Surrogate-model predictions

ZrSiO4 (zirconium(IV) silicate) [No. 141], I at the O position next to Sn at the Zr position
functional: estimated HSE06
complex binding energy (energy cost of separating the pair) for (I_{O}–Sn_{Zr})[1+] from I_{O}[1+] + Sn_{Zr}[0]: 0.44 eV

bulk 2H-tungsten(IV) selenide, Ge diffusing interstitially, neutral charge state
functional: ML-HSE06
migration barrier: 1 eV

diamond cubic Si [Fd-3m], Ag on Si's site next to interstitial Cu
functional: ML-HSE06
complex binding energy (energy cost of separating the pair) for (Ag_{Si}–Cu_{i})[1-] from Ag_{Si}[1-] + Cu_{i}[0]: 1.27 eV

α-gallium mononitride, Si at the Ga position next to W at the Ga position
functional: ML-HSE06
remark: shallow levels aren't counted
(1+/0) level relative to the valence band maximum: 3.17 eV

wurtzite aluminium nitride, Mg at the Al position next to P at the N position
functional: estimated HSE06
remark: shallow levels aren't counted
(3+/2+) level relative to the valence band maximum: 0.7 eV

ceria (ceric oxide), C at the O position next to the Co interstitial
functional: ML-predicted HSE06
remark: shallow levels aren't counted
(1+/0) level relative to the valence band maximum: 2.63 eV

monoclinic zirconium(IV) oxide [No. 14], Ca at the Zr position next to the C interstitial
functional: surrogate HSE06
remark: shallow levels aren't counted
(2-/3-) level relative to the valence band maximum: 4.06 eV

4H-carborundum [No. 186], Mo at the Si position next to P at the Si position
functional: ML-HSE06
remark: shallow levels aren't counted
(2+/1+) level's depth below the conduction band minimum: 2.07 eV

monoclinic HfO2 [P21/c], interstitial Cu next to interstitial Li
functional: ML-predicted HSE06
remark: shallow levels aren't counted
(2+/0) level relative to the valence band maximum: 4.52 eV

cubic boron monoarsenide [No. 216], As antisite on the B site next to the Cr interstitial
functional: ML-HSE06
complex binding energy (energy cost of separating the pair) for (As_{B}–Cr_{i})[2+] from As_{B}[1+] + Cr_{i}[1+]: 0.24 eV

beta-gallium sesquioxide [No. 12], Mo at the Ga position next to interstitial Ga
functional: ML-predicted HSE06
remark: shallow levels aren't counted
(5+/4+) level relative to the valence band maximum: 1.17 eV

α-quartz germanium(IV) oxide, O vacancy next to the Cu interstitial
functional: estimated HSE06
complex binding energy (energy cost of separating the pair) for Fermi level at the host's own trapped hole's level: -2.02 eV